formula; symmetry; functional; remark; estimated band gap [eV]
La3In4Ge2AuS11; P1, No. 1; ML-r²SCAN; -; 1.42
V3B2; Cmcm; ML-r²SCAN+rVV10; -; 0.00
Ca6MgZn2Ni27; R3m, No. 160; ML-r²SCAN; -; 0.00
BaCa3Zn3; C2/m, No. 12; ML-r²SCAN; -; 0.00
LiTiAl6; Fm-3m, No. 225; ML-r²SCAN; -; 0.00
SrTiNbIr2; I-4m2, No. 119; ML-r²SCAN; -; 0.00
YMg3Sn; Cmmm, No. 65; ML-r²SCAN; -; 0.00
Cs3ThMgSi8; I4_1/amd, No. 141; ML-r²SCAN; -; 1.08
ZnInSnSe4; Imma; ML-r²SCAN+rVV10; -; 0.00
Hf8Zr3C8Cl6; I4/mmm, No. 139; ML-r²SCAN; -; 0.00
Ag3CrO4I; P1, No. 1; ML-r²SCAN; -; 1.19
CaPd2Sn2; C2/m, No. 12; ML-r²SCAN; -; 0.00
Hf2PtGa; P2_1/m, No. 11; ML-r²SCAN; -; 0.00
TlTbZnTe3; Cmcm, No. 63; ML-r²SCAN+rVV10; 4f levels left out; 1.43
BaCa2MgCu; P4/mmm, No. 123; ML-r²SCAN; -; 0.00
HfZr3Nb20; P2/m, No. 10; ML-r²SCAN; -; 0.00